ML-HSE06 on a learned potential's paths gives Mg hopping between interstitial positions in MgTe2 [No. 140] (ion charge: 2, path: the easiest) a migration barrier of 0.30 eV.
ML-r2SCAN+rVV10 on a learned potential's paths predicts that Mg vacancy (V(Mg)) diffusion in MgO [No. 154] (ion charge: 2, path: the easiest) has a migration barrier of 0.92 eV.
ML-r2SCAN on a learned potential's paths gives Mg migration by the interstitial mechanism in MgSiO3 [R-3] (charge: 2, path: the easiest) a migration barrier of 2.16 eV.
ML-r2SCAN+rVV10 on a learned potential's paths predicts that Sr vacancy (V(Sr)) diffusion in Sr4Mn2O [No. 139] (ion charge: 2, path: the easiest) has a migration barrier of 0.47 eV.
ML-r2SCAN on a learned potential's paths gives Ag vacancy (V(Ag)) diffusion in Ag3AsO4 [No. 218] (ion charge: 1, path: the easiest) a migration barrier of 0.05 eV.
ML-r2SCAN on a learned potential's paths predicts that Ca vacancy (V(Ca)) diffusion in Ca5P4O15 [No. 165] (ion charge: 2, path: the easiest) has a migration barrier of 1.25 eV.
ML-r2SCAN+rVV10 on a learned potential's paths predicts that Cu vacancy (V(Cu)) diffusion in BaCuYTe2Se [No. 63] (ion charge: 1, path: the easiest) has a migration barrier of 1.08 eV.
ML-HSE06 on a learned potential's paths gives O vacancy (V(O)) diffusion in Sr2InAlO5 [No. 194] (ion charge: -2, path: the easiest) a migration barrier of 0.59 eV.
ML-r2SCAN on a learned potential's paths gives Sr vacancy (V(Sr)) diffusion in SrCuAlSe3 [No. 11] (ion charge: 2, path: the easiest) a migration barrier of 1.17 eV.
ML-r2SCAN on a learned potential's paths predicts that Ni hopping between interstitial positions in Ni9Pt7 [No. 166] (path: the easiest) has a migration barrier of 0.49 eV.
ML-r2SCAN on a learned potential's paths predicts that Dy vacancy (V(Dy)) diffusion in Dy2O2Te [No. 139] (ion charge: 3, path: the easiest) has a migration barrier of 2.57 eV.
ML-HSE06 on a learned potential's paths gives Zn migration by the interstitial mechanism in ZnCoO3 [C2/c] (charge: 1, path: the easiest) a migration barrier of 0.34 eV.
ML-r2SCAN on a learned potential's paths predicts that Se vacancy (V(Se)) diffusion in SrSe [No. 225] (ion charge: -2, path: the easiest) has a migration barrier of 1.85 eV.
ML-r2SCAN on a learned potential's paths predicts that N hopping between interstitial positions in Nb4Au2CN [No. 164] (path: the easiest) has a migration barrier of 1.51 eV.
ML-r2SCAN on a learned potential's paths gives Zn hopping between interstitial positions in Zn4Ta2O9 [No. 165] (ion charge: 2, path: the easiest) a migration barrier of 1.19 eV.
ML-r2SCAN on a learned potential's paths predicts that Ac vacancy (V(Ac)) diffusion in Ac2O3 [No. 164] (ion charge: 3, path: the easiest) has a migration barrier of 2.12 eV.